Approximate values from a learned model for possibly hypothetical materials

When the (001) facet of Ca2CoTaO6 (P21/m, No. 11) is calculated with ML-r2SCAN meta-GGA, the IP is 5.23 eV.

We ran ML-r2SCAN meta-GGA on the (011) facet of Li2PtO2 (Immm, No. 71) and found that its IP is 3.42 eV.

When the (010) facet of BaP2 (P21/c, No. 14) is calculated with ML-DFT (PBEsol), the IP is 2.68 eV.

We ran ML-r2SCAN meta-GGA on the (102) surface of IrSbSe (P21/c) and found that its IP is 5.03 eV.

When the (001) facet of Ca3Sn2O7 (I4/mmm, No. 139) is calculated with ML-r²SCAN+rVV10, the IP is 5.10 eV.

We ran ML-r²SCAN+rVV10 on the (010) facet of Sr2SnO4 (Pbam, No. 55) and found that its IP is 4.34 eV.

When the (010) facet of DyYScAlO6 (Pnn2, No. 34) is calculated with ML-r2SCAN meta-GGA (remark: 4f levels left out), the IP is 6.21 eV.

When the (10-1) facet of Sb2OS2 (P-1, No. 2) is calculated with ML-r²SCAN+rVV10, the IP is 5.46 eV.